Calculated results with some random noise added

Formula; Space group; System; Theory; Association energy (isolated defects minus complex) for C_O⁺² + Zn_Al⁻¹ -> (C_O-Zn_Al)⁺¹ [eV]
alpha-Al2O3; R-3c; C on O's site next to Zn on Al's site; approximate HSE06; 1.81